Estimates for ideal, clean interfaces

film of trigonal ZrTe2(0001) on cubic CoAl(100) by ML-r2SCAN+rVV10 => work of separation 2.23 J/m²